- tetragonal K-Rh-Ga compound KRh₂₈Ga₄ (P4/mmm): ML-r²SCAN+rVV10 estimated band gap Eg 0.00 eV
- orthorhombic molybdenum cobalt phosphide MoCoP (Pnma): ML-DFT (r2SCAN) estimated band gap Eg 0.00 eV